ML-r²SCAN+U predicts that SrRh2S4 [#2] has a volume of 20 Å³ per atom.
ML-r2SCAN predicts that AuMg5Sc4 [#12] has an α_s (opaque sample) of 39 %.